Approximate values from a learned model for possibly hypothetical materials

orthorhombic RhSr4Zn3 (space group Pmm2) | ML-DFT (r2SCAN) | cohesive energy including spin-orbit coupling 2.38 eV per atom
orthorhombic CdHg2K6Si3Te12 (space group Fdd2) | ML-r2SCAN+rVV10 shifted to the HSE06 gap | lowest photon energy with direct absorption coefficient α_dir ≥ 10 μm⁻¹ 2.54 eV
triclinic CuIn2S2Te2 (space group P1) | ML-r2SCAN+rVV10 | universal anisotropy index A^U 2.25
Ba2CaAl2P4 (space group C2/m) | ML-DFT (r2SCAN) | electron–LO-phonon coupling constant α_e 0.82